Machine-learning estimates, not calculations

Within ML-predicted r2SCAN+rVV10, R-3m KLaO2(0001) on P63mc ZnS(10-10) [4H polytype] is found to have an ideal work of separation (W_sep) of 0.29 J m-2. Within ML-predicted r2SCAN+rVV10, I-42d SiO2(001) on P-3m1 SrMg2N2(10-11) is found to have an ideal work of separation (W_sep) of 2.38 J m-2. Li2O (111) covered by HfB2 (0001) was studied in ML-predicted r2SCAN+rVV10 (remark: this method failed a lab check: work of separation), where its ideal work of separation (W_sep) equals 1.79 J m-2. Li3P (10-10) covered by SrMg2As2 (0001) was studied in ML-predicted r2SCAN+rVV10, where its ideal work of separation (W_sep) equals 1.21 J m-2. Within ML-predicted r2SCAN+rVV10, P42/mnm Ti2N(110) on I4/mcm BaTe2(100) (remark: this method failed a lab check: work of separation) is found to have an ideal work of separation (W_sep) of 2.61 J m-2. Within ML-predicted r2SCAN+rVV10, TiB2 (10-12) covered by Ti3InN (100) is found to have an ideal work of separation (W_sep) of 4.46 J m-2. Ni3N (11-21) covered by Ni3Se2 (10-11) was studied in ML-predicted r2SCAN+rVV10, where its ideal work of separation (W_sep) equals 1.98 J m-2. Within ML-predicted r2SCAN+rVV10, Pm-3m TmAu(111) on P63/mmc Zr2InN(0001) is found to have an ideal work of separation (W_sep) of 2.82 J m-2. Within ML-predicted r2SCAN+rVV10, a Tl (0001)/rutile-structured TiO2 (101) stack (remark: this method failed a lab check: a work of adhesion's change between two substrates) is found to have a separation work of 0.56 J m-2. Within ML-predicted r2SCAN+rVV10, TiTc (110) covered by TmAu (110) is found to have an ideal work of separation (W_sep) of 3.21 J m-2. Nb3Al2C (100) covered by Mo2C (111) was studied in ML-predicted r2SCAN+rVV10, where its ideal work of separation (W_sep) equals 5.06 J m-2. Within ML-predicted r2SCAN+rVV10, P63/mmc Ti2InN(0001) on Pmmn Cu3Ge(001) is found to have an ideal work of separation (W_sep) of 4.01 J m-2. Within ML-predicted r2SCAN+rVV10, CuInTe2 (110) covered by As2Se3 (010) is found to have an ideal work of separation (W_sep) of 0.33 J m-2. LaPb3 (110) covered by Pt3Si (10-1) was studied in ML-predicted r2SCAN+rVV10, where its ideal work of separation (W_sep) equals 2.57 J m-2. Pm-3m MgPd(111) on P63/mmc NiSb(10-10) was studied in ML-predicted r2SCAN+rVV10, where its ideal work of separation (W_sep) equals 2.14 J m-2. Within ML-predicted r2SCAN+rVV10, HfB2 (10-11) covered by Cu (110) is found to have an ideal work of separation (W_sep) of 3.41 J m-2. Fm-3m Co2FeAl(100) on Pm-3m FeNi3(100) was studied in ML-predicted r2SCAN+rVV10, where its ideal work of separation (W_sep) equals 4.43 J m-2. Within ML-predicted r2SCAN+rVV10, BaF2 (110) covered by TiSi (110) (remark: this method failed a lab check: work of separation) is found to have an ideal work of separation (W_sep) of 0.72 J m-2. Within ML-predicted r2SCAN+rVV10, MgPd (100) covered by VNi3 (001) is found to have an ideal work of separation (W_sep) of 3.84 J m-2. Within ML-predicted r2SCAN+rVV10, Al(111) on Nb2O5(111) (B-type pentoxide structure) (remark: this method failed a lab check: a work of adhesion's change between two substrates) is found to have a separation work of 1.1 J m-2. an Al3Sc (111)/La-terminated La2SiO5 (010) stack was studied in ML-predicted r2SCAN+rVV10 (remark: this method failed a lab check: a work of adhesion's change between two substrates), where its separation work equals 1.36 J m-2. Within ML-predicted r2SCAN+rVV10, Cmcm TiSi2(010) on Pnma TlF3(010) (remark: this method failed a lab check: work of separation) is found to have an ideal work of separation (W_sep) of 4.89 J m-2. Within ML-predicted r2SCAN+rVV10, KAuO2 (010) covered by MgSiAs2 (101) is found to have an ideal work of separation (W_sep) of 0.48 J m-2. I-42m V3S(110) on F-43m GaAs(110) was studied in ML-predicted r2SCAN+rVV10 (remark: this method failed a lab check: work of separation), where its ideal work of separation (W_sep) equals 1.66 J m-2. Within ML-predicted r2SCAN+rVV10, Zr (10-11) covered by W2C (101) is found to have an ideal work of separation (W_sep) of 4.92 J m-2. Within ML-predicted r2SCAN+rVV10, Sr(111) on N-ended TaN(11−21) (ε-TaN structure) (remark: this method has passed no lab check, and failed one on pairs that react) is found to have a separation work of 2.33 J m-2. Fm-3m PtSn2(111) on R-3m Bi(01-12) was studied in ML-predicted r2SCAN+rVV10, where its ideal work of separation (W_sep) equals 0.76 J m-2. Within ML-predicted r2SCAN+rVV10, P42/mcm AgTaF6(001) on R-3m YOF(0001) is found to have an ideal work of separation (W_sep) of 0.41 J m-2. Within ML-predicted r2SCAN+rVV10, MgBe2N2 (0001) covered by GaSb (111)B is found to have an ideal work of separation (W_sep) of 0.45 J m-2. Within ML-predicted r2SCAN+rVV10, VNi3 (101) covered by Ta6S (001) is found to have an ideal work of separation (W_sep) of 5.19 J m-2. Within ML-predicted r2SCAN+rVV10, Ibam Ba2ZnAs2(010) on P63mc CdSe(10-10) is found to have an ideal work of separation (W_sep) of 0.83 J m-2. a Mg (0001)/Si-terminated Mo3Si (110) stack was studied in ML-predicted r2SCAN+rVV10 (remark: this method has passed no lab check, and failed one on pairs that react), where its separation work equals 2 J m-2.